According to ML-DFT-r2SCAN, an Ir3Bi gate electrode on a-HfO2 (remark: a learned potential made the glass) has a unrelaxed work of separation of 0.3 J/m².

According to ML-DFT-r2SCAN, the (111) surface plane of ScNb2Si2 (P4/mbm, #127) has a surface energy of 2.3 J/m².

According to ML-DFT-r2SCAN, CaBiPb(PO4)3 (R3c, #161) has a hole mass of 2.1 m_e.

According to ML-DFT-r2SCAN, an isolated Ba impurity in Ag (P6_3/mmc, #194) has a heat of solution from its element of 0.9 eV.

According to ML-DFT-r2SCAN, the (001) surface plane of Hf3Pb4Se (I-4m2, #119) has a surface energy of 0.3 J/m².

At the ML-DFT-r2SCAN level, the Ir host with Y solute at T = 550 K shows a free energy of segregation to grain boundaries of -1.5 eV.

At the ML-HSE06+SOC level, the InxAl1−xSb (x = 0.5)/CdxMg1−xSe (x = 0.6875) heterojunction (substrate: GaSb(001)) (remark: this method failed a lab check) shows an electron barrier from the first layer into the second of -0.8 eV.

At the ML-DFT-HSE06 level, Ta4Mn3Sb8O36 (P1, #1) shows an estimated band gap of 3.3 eV.